Compound & Symmetry & Case & Functional & Remark & Result \\
\hline
KNbO$_3$/SrHfO$_3$ heterostructure, pseudomorphic on SrZrO$_3$(001) & - & - & an ML model of a dielectric-dependent hybrid + spin-orbit coupling & this method failed a lab check & conduction band offset of SrHfO$_3$ with respect to KNbO$_3$ 3.00 eV \\
orthorhombic intermetallic AgNb$_{15}$ & Cmmm & Nb–Ag antisite pair, charge: 0 & ML-r²SCAN & - & defect formation energy E$_{form}$ of a closely spaced antisite pair 0.09 eV \\
cubic intermetallic HfZrIrCu & F$\bar{4}$3m & - & ML-r²SCAN & - & E$_{form}$ -0.60 eV atom⁻¹ \\
BP & P63mc & Zn on B's site & ML-HSE & further charges may be stable & ε(+1/0) − E$_v$ 0.01 eV \\
tetragonal PbMgTeO$_6$ & P4$_2$nm & Te vacancy defect, in the growth that favours it most & ML-r2SCAN with HSE06 band edges & further charges may be stable & formation energy (E$_F$ = E$_g$/2) 7.87 eV \\
TiAl (101)/diamond-structured C (111) interface & - & - & ML-r2SCAN+rVV10 with HSE06 band edges & - & n-type Schottky barrier 3.94 eV \\
Te-In glass (28 at.% In, balance Te) & - & - & ML-r2SCAN+rVV10 & a learned potential made the glass & formation energy per atom (E$_{form}$) -0.19 eV atom⁻¹ \\
monoclinic cesium potassium zinc chloride (CsKZnCl$_4$) & P2$_1$/m & - & ML-r²SCAN & - & m$_h$ 1.87 m_e \\